Estimates only: a machine-learned model predicted what each named method would give, and no value below is a calculation or measurement. Some random noise has been added.

Turning to the Pd_i defect with a single Cu interstitial as its nearest neighbour in hexagonal La2O3, the ML-estimated HSE06 neutral-pair binding energy amounts to about 1.2 eV.
Evaluating the interfacial work of separation (both surfaces relaxed, impurity retained by the one that binds it more strongly) for the Ir(111)/Ru-ended caesium chloride-type RuSi(111) interface after the addition of 2.3 F atoms per square nanometre (remark: this method has passed no lab check, and failed one on pairs that react) with ML-estimated r2SCAN+rVV10 gives 3.0 J/m².
In the case of the 1NN complex of a single C atom replacing O with W on the Hf sublattice in monoclinic HfO2, the pair binding energy (neutral charge states, negative if unbound) from ML-estimated HSE06 is about 2.3 eV.
Modelling Bi at a site normally held by Si immediately neighbouring the Fe-on-Si substitution in SiGe, ordered as zinc blende (the real alloy is random) with ML-estimated HSE06, one finds that the neutral-pair binding energy is 1.50 eV.
With the ML-estimated HSE06 functional, the binding energy (neutral pair relative to its separate neutral parts, positive if bound) for a complex of Mn at an interstitial site and an interstitial Hf atom at nearest-neighbour separation in zinc-blende GaP works out to about 1.5 eV.
Applied to the Cr(110)-on-VC(001) (rock salt structure) interface carrying a sheet density of 1.2e15 C atoms per cm² (remark: not checked against measurements), ML-estimated r2SCAN gives the relaxed separation energy per unit area as about 1.91 J/m².
For the Be-on-Ge substitution at the Ge(110) face beneath a layer of NiSi2 (remark: an idealized interface), we find the ML-estimated r2SCAN dopant segregation energy (best interface site relative to the semiconductor interior, negative if the interface is preferred) to be about -1.06 eV.
ML-estimated HSE06 puts the pair stabilization energy (energy saved by combining two neutral defects into a neutral complex) for a single vanadium atom replacing Si with substitutional Na on the Ge site as its nearest neighbour in SiGe (F-43m) at 2.9 eV.
For a system consisting of interstitial Na directly beside Cr substituting for Hf in HfZrO4, the ML-estimated HSE06 binding energy (neutral pair relative to its separate neutral parts, positive if bound) is 5.08 eV.
Note that the ML-estimated r2SCAN+rVV10 work of separation for Nb(110) on tugarinovite-type MoO2(010) with 13.0 B atoms per square nanometre where the two meet (remark: this method has passed no lab check, and failed one on pairs that react) is 2.6 J/m².
The ML-estimated HSE06 data give the defect-defect binding energy for Sb at a site normally held by Si immediately neighbouring substitutional Re on the Si site in Si (remark: all defects neutral) as about 0.87 eV.
ML-estimated r2SCAN | an interface holding an amount of S equivalent to 1.10 ML between Ag(001) and rutile-type IrO2(100) (remark: not checked against measurements) | interfacial work of separation (both surfaces relaxed, impurity retained by the one that binds it more strongly) | about 0.7 J/m2
For the Ir(111)/La2O3(0001) (A-type sesquioxide structure) stack with 11.2 S atoms per square nanometre between the layers (remark: this method failed a lab check: a work of adhesion's change between two substrates), the work of separation (relaxed, with the impurity staying on whichever surface gives the lower energy) at the ML-estimated r2SCAN+rVV10 level of theory is 0.70 J/m2.
The pair dissociation energy (energy needed to split the neutral pair into isolated neutral defects) for hexagonal La2O3 containing substitutional Si on the O site and an extra Sc atom between lattice sites as nearest neighbours, according to ML-estimated HSE06, is 3.1 eV.
In the case of the Au(111)/Re-ended rhenium diboride-type ReB2(0001) junction incorporating 7.9 atoms/nm² of N (remark: not checked against measurements), the relaxed work of separation (impurity left on the energetically preferred surface) from ML-estimated r2SCAN is 0.8 J/m².
Method: ML-estimated r2SCAN; property: relaxed separation work (lower of the values for leaving the impurity on the film or on the substrate); structure: Fe(110)/BaO-ended BaSnO3(001) (cubic perovskite structure) with 0.78 ML of Cl between film and substrate (remark: not checked against measurements); value: 0.0 J/m².
